Estimated by a model fitted to DFT

| Crystal | Space group | Case | Functional | Remark | Result |
|---|---|---|---|---|---|
| alpha-Al2O3 | R-3c | Ge_Al-Al_i complex | ML-HSE06 | shallow levels aren't counted | transition level for -1/-2 relative to the VBM 7.55 eV |
| Hf0.5Zr0.5O2 in hafnia's polar orthorhombic form, with Hf and Zr in alternate (001) planes | - | Ag at a site normally held by Hf paired with the Si-on-Hf substitution at nearest-neighbour distance | ML-predicted HSE06 | shallow levels aren't counted | ε(-1/-2) above the valence band maximum 1.7 eV |
| CuAu-type InGaAs2 | - | single Re atom replacing Ga and the Y_Ga substitutional defect side by side, an ordered alloy | ML-predicted HSE06 | shallow levels aren't counted | location of ε(+2/+1) above the valence band edge 0.16 eV |
| germanium | - | one Mn atom in an interstitial position and one Sb atom in place of a host Ge atom on neighbouring sites | estimated HSE06 | shallow levels aren't counted | +2/+1 level relative to the VBM 0.36 eV |
| zinc-blende GaAs | - | nearest-neighbor pair of a missing As atom and Zr in place of one Ga atom | surrogate HSE06 | shallow levels aren't counted | 0/-1 level, VBM-referenced 1.08 eV |
| zinc-blende InP | - | substitutional Lu on the In sublattice paired with a V_P vacancy | ML-HSE06 | shallow levels aren't counted | location of ε(+3/+1) above the valence band edge 0.16 eV |
| h-BN | P63/mmc | Ba on B's site next to Ta on B's site | estimated HSE06 | shallow levels aren't counted | +2/+1 level, VBM-referenced 0.99 eV |
| hexagonal La2O3 | - | Ge_La-Se_O complex | ML-HSE06 | shallow levels aren't counted | location of ε(+5/+3) above the valence band edge 1 eV |
| 4H-SiC | - | vanadium at the Si position adjacent to Zr at the C position | surrogate HSE06 | shallow levels aren't counted | ε(+2/+1) − Ev 0.7 eV |
| zinc-blende GaP | - | 1NN complex of the Cu interstitial with a single S atom replacing P | estimated HSE06 | shallow levels aren't counted | ε(+2/0) referenced to the valence band edge 1.39 eV |
| α-quartz SiO2 | - | potassium atom occupying a silicon site next to interstitial fluorine | ML-predicted HSE06 | shallow levels aren't counted | transition level for 0/-1 relative to the VBM 2.58 eV |
| bixbyite In2O3 | - | In vacancy and the Se_O substitutional defect side by side | ML-HSE06 | shallow levels aren't counted | +5/+3 level, VBM-referenced 1.14 eV |
| β-Ga2O3 | - | extra N atom between lattice sites with a single N atom replacing O as its nearest neighbour | ML-estimated HSE06 | shallow levels aren't counted | ε(+4/+3) − E_V 0.69 eV |
| diamond | - | one Ge atom in place of a host C atom immediately neighbouring an interstitial Ni atom | surrogate HSE06 | shallow levels aren't counted | thermodynamic charge transition level (0/-1) from the valence band 4.25 eV |
| wurtzite GaN | P63mc | complex of a hafnium atom occupying a gallium site and interstitial gallium | ML-predicted HSE06 | shallow levels aren't counted | E(+2/0) − E_VBM 2.83 eV |
| quartz-type GeO2 | - | chlorine substituting for oxygen paired with a Mg_Ge substitution | ML-HSE06 | shallow levels aren't counted | ε(+2/+1) − E_V 0.32 eV |
| HfO2 | Pca21 | complex of a single Be atom replacing Hf and Ca at a site normally held by Hf at nearest-neighbour separation | ML-predicted HSE06 | shallow levels aren't counted | energy of the 0/-1 transition above the valence band top 1.38 eV |
| ceria (CeO2) | Fm-3m | complex of a single Ta atom replacing Ce and the As_Ce substitutional defect at nearest-neighbour separation | surrogate HSE06 | shallow levels aren't counted | position of the +3/+2 level above the VBM 0.44 eV |
| cubic BAs | - | Li on B's site next to interstitial F | surrogate HSE06 | shallow levels aren't counted | +1/0 level relative to the VBM 0.25 eV |
| wurtzite ZnO | - | extra N atom between lattice sites directly beside a single H interstitial | surrogate HSE06 | shallow levels aren't counted | transition level above valence band (+2/+1) 0.34 eV |
| orthorhombic Si2N2O | - | C at a site normally held by N directly beside one Li atom in an interstitial position | surrogate HSE06 | shallow levels aren't counted | ε(0/-2) above the valence band maximum 6 eV |
| zinc-blende SiGe | F-43m | vacancy left by a missing Ge atom in the first coordination shell of the Be-on-Ge substitution, an ordered alloy | estimated HSE06 | shallow levels aren't counted | ε(-1/-2) − E_V 0.4 eV |
| cuprite Cu2O | - | Br on O's site next to Cd on Cu's site | ML-estimated HSE06 | shallow levels aren't counted | energy of the +2/0 transition above the valence band top 0.52 eV |
| diamond cubic Si | Fd-3m | Pd on Si's site next to vanadium (V, which isn't a vacancy) on Si's site | ML-estimated HSE06 | shallow levels aren't counted | acceptor level (0/−1) above E_v 0.79 eV |
| zinc-blende ZnS | - | nearest-neighbor pair of sulfur substituting for zinc and oxygen in place of one sulfur atom | ML-estimated HSE06 | shallow levels aren't counted | energy of the +2/+1 transition above the valence band top 0.3 eV |
| monoclinic ZrO2 | P21/c | 1NN complex of a single Cl interstitial with Ba occupying one Zr site | ML-predicted HSE06 | shallow levels aren't counted | +3/+2 level, VBM-referenced 0.22 eV |
| beta-Si3N4 | - | Se on the N sublattice with a single Hf atom replacing Si as its nearest neighbour | ML-HSE06 | shallow levels aren't counted | transition level above valence band (0/-1) 4.29 eV |
| rutile SnO2 | P42/mnm | single Sr atom replacing Sn in the first coordination shell of Ni at a site normally held by Sn | surrogate HSE06 | shallow levels aren't counted | ε(-2/-3) referenced to the valence band edge 2.26 eV |
| rock-salt MgO | - | In occupying one Mg site adjacent to one Ag atom in place of a host Mg atom | surrogate HSE06 | shallow levels aren't counted | ε(+1/0) above the valence band maximum 1.9 eV |
| wurtzite AlN | - | one H atom in an interstitial position immediately neighbouring Fe substituting for Al | ML-estimated HSE06 | shallow levels aren't counted | energy of the -1/-2 transition above the valence band top 4.19 eV |
| zircon-type HfSiO4 | - | nearest-neighbour configuration of the N-on-O substitution and substitutional Be on the Hf site | surrogate HSE06 | shallow levels aren't counted | +4/+3 ionization level above the VBM 0.51 eV |
| zinc-blende ZnSe | F-43m | interstitial N beside a Fe atom at an interstitial site | ML-predicted HSE06 | shallow levels aren't counted | location of ε(+1/0) above the valence band edge 1.2 eV |